However they are worded, all statements below give machine-learned estimates of the named method's results, not calculations or measurements. Some random noise has been added.

Our ML-r2SCAN estimate of the dopant segregation energy for VGe2 (CrSi2 type) on SiGe(110) with Cl at an interstitial site at the interface (remark: an idealized interface) is about -2.3 eV.
ML-HSE06 | one Sb atom in place of a host O atom next to one Sb atom in place of a host O atom in ZrSiO4 (I41/amd) | binding energy (drop in energy from two distant neutral defects to one neutral pair) | 1.6 eV
ML-r2SCAN+rVV10 | the Ag(111)-on-Ta2O5(100) (B-type pentoxide structure) interface carrying 6.6 atoms/nm² of B (remark: this method failed a lab check: a work of adhesion's change between two substrates) | work of separation after relaxation | 0.85 J/m²
Entry for interstitial Fe placed at the MoSi2-on-Ge(001) interface (remark: an idealized interface): ML-r2SCAN interfacial segregation energy = -2.9 eV.
Here the interfacial segregation energy (energy at the preferred interface site, taking the semiconductor interior as zero) for the P_Si substitutional defect where Ni2Ga3 meets Si(001) (remark: an idealized interface) is given by ML-r2SCAN as -0.9 eV.
We consider the B_i defect and Bi at a site normally held by Ge on neighbouring sites in SiGe, ordered as zinc blende (the real alloy is random), for which the ML-HSE06 binding energy (drop in energy from two distant neutral defects to one neutral pair) is about 0.3 eV.
Using ML-r2SCAN, we find that the energy of segregation (dopant at the optimal interface site minus dopant in the semiconductor) for an interface between amorphous Lu2O3 and Ge(001) containing an extra Sc atom between lattice sites (remark: an idealized interface; a learned potential made the glass) is -4.5 eV.
Next is a pair of adjacent defects in MoS2 (P63/mmc) comprising Si occupying one S site and the Au_i defect (remark: all defects neutral), where ML-HSE06 puts the pairwise binding energy at 1.45 eV.
The ML-r2SCAN relaxed work of adhesion for the Pt(001)/Fe2P-type Pd2Si(11-21) interface after the addition of N at 7.5 atoms per nm² (remark: not checked against measurements) is 2.0 J/m².
The entry for As on a host lattice site at the boundary between Si(111) and a film of Pb (fcc) (remark: an idealized interface) records the ML-r2SCAN minimum segregation energy (interface minus semiconductor interior, at the most favourable site) as -0.9 eV.
For the 1NN complex of O at a site normally held by P with Hf at an interstitial site in GaP, the ML-HSE06 neutral binding energy (referenced to the two isolated neutral defects, positive if pairing is favoured) is 1.6 eV.
In the ML-HSE06 description of the 1NN complex of Ni at a site normally held by B with an extra O atom between lattice sites in BAs (F-43m), the defect-pair binding energy (all species neutral, positive for attraction) is 1.1 eV.
The value we adopt for the ML-HSE06 defect-pair binding energy (all species neutral, positive for attraction) of a pair of adjacent defects in Si comprising substitutional Ga on the Si site and the W interstitial is about 1.4 eV.
Applied to one Mg atom in place of a host Ge atom placed at the Nb-on-Ge(001) interface (remark: an idealized interface), ML-r2SCAN gives the solute segregation energy (energy with the dopant at its preferred interface site less that with it in the semiconductor) as -1.9 eV.
The ML-HSE06 result for the total vacancy-dopant binding energy of a vacancy with one Sn and three C on neighbouring lattice sites in germanium (remark: all defects neutral) is 1.1 eV.
